Properties predicted by machine learning for possibly hypothetical materials (not calculations).

compound  space group  functional  highest spin moment in any atom-centred sphere [Bohr magnetons]
CrTi3As8  R-3m  ML-r²SCAN+rVV10  2.71